These calculated values have been blurred a little, so none is exact

BN [F-43m], complex of the V_B defect and C substituting for N at nearest-neighbour separation | approximate HSE06 (remark: C_N–v_B(+1) can rearrange into a lower defect; C_N–v_B can rearrange into a lower defect) | transition level above valence band (+1/0) -0.17 eV
α-Al2O3, interstitial Ta atom, q = +5 | approximate r2SCAN (remark: 1 of the search's elastic bands or relaxations gave no result, which could hide a lower path; In r2SCAN a form with the displaced host atom further from the guest, or the host further rearranged, lies up to 0.3 eV below the lowest compact form) | activation energy for migration (along [0 0 1]) 4.5 eV
β-Ga2O3 [C2/m], one Zn atom in place of a host Ga atom adjacent to Si occupying one Ga site | approximate HSE06 | E_B (neutral) 3.85 eV
4H-SiC [P63mc], complex of one Al atom in place of a host Si atom and substitutional Be on the Si site at nearest-neighbour separation | approximate HSE06 | defect-pair binding energy for Al_Si(0) + Be_Si(0) → Al_Si–Be_Si(0) 0.5 eV
baddeleyite-type HfO2, nearest-neighbor pair of interstitial H and Sc substituting for Hf | approximate HSE06 | stabilization energy of the pair in Sc_Hf(0) + H_i(+1) → Sc_Hf–H_i(+1) 0.36 eV
Hf0.5Zr0.5O2 in hafnia's polar orthorhombic form, with Hf and Zr in alternate (001) planes, Al_Hf-H_i pair | approximate HSE06 | +1/0 thermodynamic level (from VBM) 0.62 eV
GeO2 [P42/mnm], migration of interstitial S, rutile, charge 0 | approximate r2SCAN | migration enthalpy (along [0 0 1]) 0.6 eV
monoclinic ZrO2, Sc_Zr-Y_Zr complex | approximate HSE06 (remark: the host may rearrange around Sc_Zr–Y_Zr(0)) | pair binding energy (Sc_Zr(0) + Y_Zr(0) → Sc_Zr–Y_Zr(0)) 1.3 eV
wurtzite AlN, nearest-neighbor pair of Zr in place of one Al atom and Ge replacing an Al atom | approximate HSE06 | ε(0/-1) referenced to the valence band edge 4.53 eV
TiO2, Sr_Ti-V_Ti pair carrying total charge -6, anatase | approximate HSE06 (remark: The guest and the vacancy have formal charges of one sign, so they may repel, and be kept together only by the definition) | migration barrier (along [1 0 0]) 2.59 eV
zinc-blende AlAs, complex of a single C atom replacing As and an empty As lattice site at nearest-neighbour separation | approximate HSE06 | thermodynamic charge transition level (+2/0) from the valence band 0.92 eV
wurtzite GaN [P63mc], Zn on Ga's site next to a vacancy of Ga | approximate HSE06 (remark: Zn_Ga–v_Ga(0) can rearrange into a lower defect; the host may rearrange around Zn_Ga–v_Ga(0); Zn_Ga–v_Ga can rearrange into a lower defect) | reaction energy gain for Zn_Ga(-1) + v_Ga(+1) → Zn_Ga–v_Ga(0) 0.78 eV
diamond cubic Si [Fd-3m], one B atom in place of a host Si atom adjacent to Zn on the Si sublattice | approximate HSE06 | pair binding energy for a Fermi level at the valence band's top 0.34 eV
cubic GaAs, nearest-neighbor pair of a missing arsenic atom and substitutional oxygen on the arsenic sublattice | approximate HSE06 (remark: the host may rearrange around O_As–v_As(0); O_As–v_As(-2) can rearrange into a lower defect; the host may rearrange around O_As–v_As(-2); O_As–v_As can rearrange into a lower defect) | thermodynamic charge transition level (0/-2) from the valence band 1.5 eV
In2O3 [Ia-3], migration of interstitial Sn, bixbyite, charge +4 | approximate r2SCAN (remark: In r2SCAN a form with the displaced host atom further from the guest, or the host further rearranged, lies up to 0.9 eV below the lowest compact form; The r2SCAN search in 320 sites also met a path whose top is at only about 1.4 eV; The lowest form's or the saddle's largest moves, in the smaller cell and then in HSE06, add up to over 0.8 Å, so HSE06's value is less sure) | migration enthalpy (in all three dimensions) 2.1 eV
quartz (SiO2) [P3221], empty O lattice site in the first coordination shell of Zr occupying one Si site | approximate HSE06 | 0/-1 thermodynamic level (from VBM) 6.8 eV